These calculated values have been blurred a little, so none is exact

| Compound | Symmetry | System | Functional | Migration barrier (along [0 1 0]) [eV] |
|---|---|---|---|---|
| Al2O3 | C2/m | interstitially diffusing Cl in charge state -1, θ-phase | approximate r2SCAN | 0.45 |